Machine-learning estimates, not calculations

compound	space group	case	functional	remark	result
monoclinic HfO2	P21/c	interstitial Cu directly beside the O interstitial	surrogate HSE06	shallow levels aren't counted	position of the +2/0 level above the VBM 1.87 eV
rutile SnO2	P42/mnm	Sn at an interstitial site adjacent to interstitial Cu	surrogate HSE06	shallow levels aren't counted	+2/+1 thermodynamic level (from VBM) 2.56 eV
wurtzite AlN	P63mc	Si at an Al site next to an extra, interstitial Be atom	ML-predicted HSE06	shallow levels aren't counted	E(+3/+1) − E_VBM 3.09 eV
zinc-blende GaSb	-	Co(i) carrying total charge +1	surrogate HSE06	-	rate-limiting migration barrier 0.46 eV